Surrogate-model predictions

Calculations on La(111) in contact with La-ended La2SiO5(010) with ML-predicted r2SCAN+rVV10 (remark: this method failed a lab check: a work of adhesion's change between two substrates) yield an interfacial cleavage energy of 1.27 J/m^2.
With ML-predicted r2SCAN+rVV10, we obtain for a PtTe2(0001) [P-3m1]/NbN(10-11) [P-6m2] junction a work of separation (WoS) of 1.99 J/m^2.
Calculations on Cu3Au(111) in contact with SrMoO4(001) with ML-predicted r2SCAN+rVV10 (remark: this method failed a lab check: a work of adhesion's change between two substrates) yield an interfacial cleavage energy of 0.59 J/m^2.
With ML-predicted r2SCAN+rVV10, we obtain for F-43m CdS(110) on P21/c La2SiO5(10-1) a work of separation (WoS) of 0.82 J/m^2.
Calculations on I-4 Ni3P(110) on Pm-3m TbMg(110) with ML-predicted r2SCAN+rVV10 yield a work of separation (WoS) of 2.96 J/m^2.
With ML-predicted r2SCAN+rVV10, we obtain for a CaSnO3(0001) [R-3]/MoSe2(0001) [P6_3/mmc] junction a work of separation (WoS) of 0.44 J/m^2.
Calculations on a ZrIr3(111) [Pm-3m]/Al2TiO5(010) [Cmcm] junction with ML-predicted r2SCAN+rVV10 (remark: this method failed a lab check: work of separation) yield a work of separation (WoS) of 1.53 J/m^2.
Calculations on I4/mmm WSi2(001) on P42/mnm Ti2N(110) with ML-predicted r2SCAN+rVV10 yield a work of separation (WoS) of 4.46 J/m^2.
Calculations on I41/amd Sn(100) on P6/mmm La10Si8O3(10-10) with ML-predicted r2SCAN+rVV10 yield a work of separation (WoS) of 1.62 J/m^2.
With ML-predicted r2SCAN+rVV10, we obtain for a Tb(0001) [P6_3/mmc]/HoHg(111) [Pm-3m] junction a work of separation (WoS) of 2.43 J/m^2.
Calculations on a TiTe2(0001) [P-3m1]/CdSiAs2(110) [I-42d] junction with ML-predicted r2SCAN+rVV10 (remark: this method failed a lab check: work of separation) yield a work of separation (WoS) of 0.24 J/m^2.
With ML-predicted r2SCAN+rVV10, we obtain for a W(110) [Im-3m]/Te3SeO8(001) [P-1] junction (remark: this method failed a lab check: work of separation) a work of separation (WoS) of 2.09 J/m^2.
Calculations on an Ag(100) [Fm-3m]/RbPrSe2(10-11) [R-3m] junction with ML-predicted r2SCAN+rVV10 (remark: this method failed a lab check: work of separation) yield a work of separation (WoS) of 0.53 J/m^2.
With ML-predicted r2SCAN+rVV10, we obtain for a Ti3Al(0001) [P6_3/mmc]/VTc(111) [Pm-3m] junction a work of separation (WoS) of 4.8 J/m^2.
With ML-predicted r2SCAN+rVV10, we obtain for NiAl(110) in contact with HfSi2(111) (remark: this method has passed no lab check, and failed one on pairs that react) an interfacial cleavage energy of 2.61 J/m^2.
Calculations on Pa-3 CuS2(110) on Pnma LaGaO3(001) with ML-predicted r2SCAN+rVV10 (remark: this method failed a lab check: work of separation) yield a work of separation (WoS) of 0.9 J/m^2.
With ML-predicted r2SCAN+rVV10, we obtain for an YZn(100) [Pm-3m]/CdP2(100) [Pna2_1] junction (remark: this method failed a lab check: work of separation) a work of separation (WoS) of 1.89 J/m^2.
Calculations on a Pt(111) [Fm-3m]/HfRu(111) [Pm-3m] junction with ML-predicted r2SCAN+rVV10 yield a work of separation (WoS) of 4.79 J/m^2.
With ML-predicted r2SCAN+rVV10, we obtain for Co(0001) on V-ended V3Si(001) (A15 structure) (remark: this method has passed no lab check, and failed one on pairs that react) an interfacial cleavage energy of 4.14 J/m^2.
Calculations on Al3Sc(111) in contact with CdF2(111) with ML-predicted r2SCAN+rVV10 (remark: this method failed a lab check: a work of adhesion's change between two substrates) yield an interfacial cleavage energy of 1.34 J/m^2.
With ML-predicted r2SCAN+rVV10, we obtain for a NbTe4(100) [P4/mcc]/V3Ge(100) [Pm-3n] junction a work of separation (WoS) of 2.35 J/m^2.
Calculations on a Pd3S(001) [Cmcm]/TiAl3(112) [I4/mmm] junction with ML-predicted r2SCAN+rVV10 yield a work of separation (WoS) of 3.11 J/m^2.
With ML-predicted r2SCAN+rVV10, we obtain for a Lu(0001) [P6_3/mmc]/YbHg(100) [Pm-3m] junction a work of separation (WoS) of 2.5 J/m^2.
With ML-predicted r2SCAN+rVV10, we obtain for a Si(100) [Fd-3m]/La2TiO5(001) [Pnma] junction a work of separation (WoS) of 1.96 J/m^2.